Surrogate-model predictions

estimated HSE06 run on 4H-SiC, 1NN complex of the Mg-on-Si substitution with the B-on-C substitution finished: pair binding energy (B_C(+1) + Mg_Si(+1) → B_C–Mg_Si(+2)) = 1.53 eV
ML-estimated HSE06 run on wurtzite GaN, As-on-N substitution and the Fe interstitial on neighbouring sites finished: binding energy of the complex formed via As_N(+1) + Fe_i(+2) → As_N–Fe_i(+3) = 0.27 eV